Estimated by a model fitted to DFT

| Crystal | Symmetry | Case | Functional | Pair binding energy (energy cost of separating the pair) for Sn_{Hf}× + Nᵢ• -> (Sn_{Hf}–Nᵢ)• [eV] |
|---|---|---|---|---|
| monoclinic hafnia | P2₁/c | N–Sn complex (Nᵢ–Sn_{Hf}) | estimated hybrid DFT (HSE06) | 0.26 |